Calculated results with some random noise added

- quartz (silica) (P3₂21, No. 154), As–Hf defect pair (As_Si–Hf_Si): approximate DFT-HSE06 (remark: As_Si–Hf_Si(-1) has rearranged away from the named sites; the host may rearrange around As_Si–Hf_Si(-1)) transition level (+/-) above Ev 3.69 eV
- orthorhombic nickel monosilicide, O diffusing interstitially: approximate DFT-r2SCAN energy barrier for migration along [0 1 0] 0.09 eV
- GaN (P63mc), Y migration by the vacancy mechanism, wurtzite, on Ga's site, paired with a vacancy of Ga, charge -3: approximate DFT-r2SCAN migration energy for two-dimensional diffusion in the (0 0 1) plane 2.49 eV
- monoclinic hafnium oxide, C–Cu defect pair (C_O–Cuᵢ): approximate DFT-HSE06 (remark: a level of C_O–Cu_i may be missing) acceptor level (0/-) below Ec 2.18 eV
- monoclinic zirconia (P2₁/c, No. 14), La–La defect pair (La_Zr–La_Zr): approximate DFT-HSE06 (remark: the host may rearrange around La_Zr–La_Zr(0)) E_bind (neutral pair from neutral constituents, energy cost of separating the pair) 0.44 eV
- wurtzite aluminum nitride (P6₃mc, No. 186), Ca–vacancy defect pair (Ca_Al–v_Al): approximate DFT-HSE06 (remark: the host may rearrange around Ca_Al–v_Al(-1); Ca_Al–v_Al can rearrange into a lower defect) double acceptor level (-/2-) above Ev 2.57 eV
- zinc-blende SiGe, B–vacancy defect pair (B_Ge–v_Si), compositionally ordered alloy: approximate DFT-HSE06 E_bind (p-type limit, EF = Ev, energy cost of separating the pair) 0.46 eV
- zinc-blende GaP (F-43m), S on P's site next to a vacancy of Ga: approximate DFT-HSE06 (remark: v_Ga can rearrange into a lower defect) E_bind (n-type limit, EF = Ec, energy cost of separating the pair) 1.68 eV
- zinc-blende ZnS, Au diffusing interstitially, 1+ charge state: approximate DFT-r2SCAN ΔEm for 3D migration 0.96 eV
- CuAu-type GaInAs₂, Be–S defect pair (Be_Ga–S_As), compositionally ordered alloy: approximate DFT-HSE06 E_bind (p-type limit, EF = Ev, energy cost of separating the pair) 0.63 eV
- theta-alumina (C2/m, No. 12), Hf–Hf defect pair (Hf_Al–Hf_Al): approximate DFT-HSE06 donor ionization energy (+/0) 1.28 eV
- rutile tin dioxide (P4₂/mnm, No. 136), N–N defect pair (N_O–N_O): approximate DFT-HSE06 acceptor ionization energy (0/-) 2.68 eV
- cubic yttrium oxide, Hf–Hf defect pair (Hf_Y–Hf_Y): approximate DFT-HSE06 E_bind ((Hf_Y–Hf_Y)⁰ formed from Hf_Y⁰ + Hf_Y⁰, energy cost of separating the pair) 0.26 eV
- hafnon (hafnium silicate), La–N defect pair (La_Hf–N_O): approximate DFT-HSE06 (remark: La_Hf–N_O(+4) may not be converged; the host may rearrange around La_Hf–N_O(+4); N_O(+5) may not be converged; the host may rearrange around N_O(+5)) E_bind (p-type limit, EF = Ev, energy cost of separating the pair) 1.17 eV
- α-germanium, As–vacancy pair (E center) (As_Ge–v_Ge): approximate DFT-HSE06 triple acceptor level (2-/3-) above Ev 0.43 eV
- cubic gallium antimonide, Be–Ga defect pair (Be_Ga–Ga_Sb): approximate DFT-HSE06 (remark: Ga_Sb(0) may not be converged) E_bind (neutral pair from neutral constituents, energy cost of separating the pair) 0.09 eV
- monoclinic gallium oxide, Be–Zn defect pair (Be_Ga–Zn_Ga): approximate DFT-HSE06 E_bind (EF = Ev + Eg/2, energy cost of separating the pair) -0.3 eV
- diamond-cubic silicon, H diffusing interstitially, 1- charge state: approximate DFT-HSE06 ΔEm for 3D migration 0.1 eV
- h-BN (P63/mmc), Be on B's site next to Mg on B's site: approximate DFT-HSE06 (remark: Be_B–Mg_B(-2) has rearranged away from the named sites) E_bind ((Be_B–Mg_B)²⁻ formed from Be_B⁻ + Mg_B⁻, energy cost of separating the pair) -0.13 eV
- zinc-blende boron arsenide, vacancy-assisted diffusion of substitutional Ca on B sites, 4- charge state: approximate DFT-HSE06 (remark: The guest and the vacancy have formal charges of one sign, so they may repel, and be kept together only by the definition; The r2SCAN search in 216 sites also met a path whose top is at only about 3.2 eV) ΔEm for 3D migration 3.59 eV
- C (Fd-3m), B migration by the vacancy mechanism, diamond-cubic, on C's site, paired with a vacancy of C, charge -1, unpaired electrons: 2: approximate DFT-r2SCAN ΔEm for 3D migration 4.16 eV
- Pt (Fm-3m), Zn migration by the vacancy mechanism, fcc, on Pt's site, paired with a vacancy of Pt: approximate DFT-r2SCAN ΔEm for 3D migration 1.71 eV
- periclase (magnesium oxide), Ga–Sc defect pair (Ga_Mg–Sc_Mg): approximate DFT-HSE06 E_bind (neutral pair from neutral constituents, energy cost of separating the pair) 1.34 eV
- ZrSiO4 (I41/amd), F on O's site next to a vacancy of Zr: approximate DFT-HSE06 (remark: the host may rearrange around F_O–v_Zr(+2); a lower state of F_O–v_Zr(+2) may be missing; the host may rearrange around F_O–v_Zr(+1)) double donor level (2+/+) above Ev 1.05 eV